Rough figures, taken from calculations and perturbed at random.

What does approximate dielectric-dependent hybrid + SOC give for the valence band lineup (BaTiO3 measured from Sr0.5Ca0.5Sn0.25Ti0.75O3) of the barium titanate/Sr0.5Ca0.5Sn0.25Ti0.75O3 interface, strained to BaTiO3 (001)? 0.3 eV.
[approximate HSE06 + SOC] The valence band lineup (MgS measured from ZnS0.6875Se0.0625Te0.25) for MgS/ZnS0.6875Se0.0625Te0.25 on GaAs(001) is about -1.98 eV.
The predicted valence band lineup (Cd0.125Mg0.875Te measured from MgTe) for the Mg0.875Cd0.125Te/magnesium telluride interface, strained to CdTe (001), using approximate HSE06 + SOC, is about 0.02 eV.
For AlAs0.9375P0.0625/In0.4375Ga0.5625P on GaAs(001), the valence band lineup (AlAs0.9375P0.0625 measured from In0.4375Ga0.5625P) at the approximate HSE06 + SOC level of theory is about 0.1 eV.
The approximate dielectric-dependent hybrid + SOC value of the valence band lineup (β-Al0.25Ga1.75O3 measured from β-Ga2O3) for β-Al0.25Ga1.75O3/β-Ga2O3 on β-Al0.75Ga1.25O3(−201) (remark: this method failed a lab check: barrier for holes) is -0.06 eV.
For reference, the approximate HSE06 + SOC valence band lineup (Zn0.9375Cd0.0625Te measured from Hg0.3125Mg0.6875Se) for Zn0.9375Cd0.0625Te/Hg0.3125Mg0.6875Se on ZnTe(001) is about 0.98 eV.
The short answer is that the approximate dielectric-dependent hybrid + SOC valence band lineup (Ca0.5Pb0.5TiO3 measured from KTaO3) for the Pb0.5Ca0.5TiO3/potassium tantalate interface, strained to SrTiO3 (001) is 1.83 eV.
